Values estimated by a neural network for real and hypothetical materials (not first-principles results)

Q: What does ML-DFT-r2SCAN give for amorphous Si66La34 oxynitride with 57% N (remark: a learned potential made the glass)?
A: The static dielectric constant ε_0 is 14.8.